Surrogate-model predictions

Within ML-predicted r²SCAN+rVV10, HfMo2 (110) on a GdNbO4 (010) substrate (remark: this method failed a lab check: work of separation) is found to have a work of separation per unit area of 2.05 J/m².
Within ML-predicted r²SCAN+rVV10, Pnma SrRuO3(100) on Ia-3 La2O3(110) (remark: this method failed a lab check: work of separation) is found to have a work of separation per unit area of 1.83 J/m².
Nb3Sn (110) on a TaN (10-10) (P-62m) substrate was studied in ML-predicted r²SCAN+rVV10, where its work of separation per unit area equals 4.53 J/m².
Within ML-predicted r²SCAN+rVV10, RuO2 (100) on a K2SO4 (001) substrate (remark: this method failed a lab check: work of separation) is found to have a work of separation per unit area of 0.38 J/m².
Within ML-predicted r²SCAN+rVV10, Co2MnGe (110) on a hexagonal Si3N4 (10-10) substrate (remark: this method failed a lab check: work of separation) is found to have a work of separation per unit area of 2.55 J/m².
SrSn (001) on a HgIn (10-14) substrate was studied in ML-predicted r²SCAN+rVV10, where its work of separation per unit area equals 1.29 J/m².
Within ML-predicted r²SCAN+rVV10, F-43m GaAs(110) on Cmc21 Cs2Se3(010) is found to have a work of separation per unit area of 0.25 J/m².
P-43m Cu3NbS4(100) on Fd-3m Ca2Ta2O7(100) was studied in ML-predicted r²SCAN+rVV10, where its work of separation per unit area equals 1.01 J/m².